# Values estimated by a neural network for materials that may not exist

Q: What does ML-r²SCAN+rVV10 give for TaAlOx glass (Ta:Al = 67:33) (remark: a learned potential made the glass)?
A: The Young's modulus is 98 GPa.

Q: What does ML-r²SCAN+rVV10 give for amorphous Si47O53 at 2.700 g/cm³ (remark: a learned potential made the glass)?
A: The Young's modulus is 130 GPa.